These calculated values have been blurred a little, so none is exact

Within approximate HSE06, N on O's site in cubic Y2O3 (space group Ia-3) is found to have a (0/+2) thermodynamic transition level above the valence band edge of 1.53 eV. Within approximate HSE06, the (Al_Si + C_Si) complex in beta-Si3N4 is found to have a (-2/-1) thermodynamic transition level above the valence band edge of 5.14 eV.